Machine-learning estimates, not calculations

[ML-estimated r2SCAN+rVV10] Nb₃Au(100) grown on SiO₂(001) (P4₁2₁2) (remark: this method failed a lab check: work of separation): work per unit area to separate the interface into two free surfaces = 3.45 J/m²
[ML-estimated r2SCAN+rVV10] TiAl(101)/ζ-Fe2N-type V₂C(110) (remark: this method has passed no lab check, and failed one on pairs that react): reversible work per unit area to separate the interface into two free surfaces = 4.02 J/m²
[ML-estimated r2SCAN+rVV10] RbBr(100) grown on CrI₃(0001): work per unit area to separate the interface into two free surfaces = 0.17 J/m²
[ML-estimated r2SCAN+rVV10] NdCd(100) grown on Zr(0001): work per unit area to separate the interface into two free surfaces = 2.72 J/m²
[ML-estimated r2SCAN+rVV10] Au(001) on LaInO3(100) (orthorhombic perovskite structure) (remark: this method failed a lab check: a work of adhesion's change between two substrates): reversible work per unit area to separate the interface into two free surfaces = 1.12 J/m²
[ML-estimated r2SCAN+rVV10] V(110)/rutile-type IrO₂(110) (remark: this method has passed no lab check, and failed one on pairs that react): reversible work per unit area to separate the interface into two free surfaces = 5.59 J/m²
[ML-estimated r2SCAN+rVV10] SrGa₄(101) grown on Na(100): work per unit area to separate the interface into two free surfaces = 1.29 J/m²
[ML-estimated r2SCAN+rVV10] TiAlN₂(001) [rock salt (100)] grown on RuAl(100): work per unit area to separate the interface into two free surfaces = 6.25 J/m²
[ML-estimated r2SCAN+rVV10] TaAs₂(201̄) grown on TiTc(100): work per unit area to separate the interface into two free surfaces = 3.8 J/m²
[ML-estimated r2SCAN+rVV10] Pt(111) grown on Sn₂S₃(001) (remark: this method failed a lab check: work of separation): work per unit area to separate the interface into two free surfaces = 1.44 J/m²
[ML-estimated r2SCAN+rVV10] Im-3m Cs(100) on Pm-3m TbHg(111): work per unit area to separate the interface into two free surfaces = 0.69 J/m²
[ML-estimated r2SCAN+rVV10] Al₃Sc(111)/MgB-terminated aluminium diboride-type MgB₂(101̄4) (remark: this method has passed no lab check, and failed one on pairs that react): reversible work per unit area to separate the interface into two free surfaces = 2.2 J/m²
[ML-estimated r2SCAN+rVV10] TiSi₂(010) (Cmcm) grown on LaRh(111): work per unit area to separate the interface into two free surfaces = 2.84 J/m²
[ML-estimated r2SCAN+rVV10] Rh(001) on WSi2(101) (molybdenum disilicide structure) (remark: this method has passed no lab check, and failed one on pairs that react): reversible work per unit area to separate the interface into two free surfaces = 5.03 J/m²
[ML-estimated r2SCAN+rVV10] AuSn(0001) grown on HoTe(100): work per unit area to separate the interface into two free surfaces = 1.61 J/m²
[ML-estimated r2SCAN+rVV10] NiSb(101̄1) grown on LaRh(010): work per unit area to separate the interface into two free surfaces = 2.09 J/m²